Estimated by a model fitted to DFT

crystal  space group  system  theory  remark  result
wurtzite BeO  P63mc  Hf on Be's site next to a vacancy of O  ML-estimated DFT-HSE06  shallow levels aren't counted  trap level Et − Ev (0/-) 7.14 eV
α-quartz SiO2  -  Cd–Ga complex (Cd_Si–Ga_Si)  ML-estimated DFT-HSE06  shallow levels aren't counted  trap level Et − Ev (-/2-) 2.93 eV
2H-AlN  -  Mo–Zn complex (Mo_Al–Zn_Al)  ML-DFT-HSE06  shallow levels aren't counted  trap level Et − Ev (2+/+) 1.48 eV
β-Ga2O3  -  Ga–In complex (Ga_O–In_Ga)  ML-DFT-HSE06  shallow levels aren't counted  trap level Et − Ev (+/0) 3.08 eV
Si-I  -  Ge–Pd complex (Ge_Si–Pd_Si)  estimated DFT-HSE06  shallow levels aren't counted  trap level Et − Ev (0/-) 0.94 eV
4H-SiC  -  Be–Cl complex (Be_C–Cl_C)  ML-DFT-HSE06  shallow levels aren't counted  trap level Et − Ev (0/-) 2.76 eV
diamond (C)  -  Cr–Cu complex (Cr_i–Cu_i)  ML-estimated DFT-HSE06  shallow levels aren't counted  trap level Et − Ev (0/-) 4.83 eV
monoclinic HfO2  -  I–Sc complex (I_O–Sc_Hf)  ML-predicted DFT-HSE06  shallow levels aren't counted  trap level Et − Ev (2+/0) 1.46 eV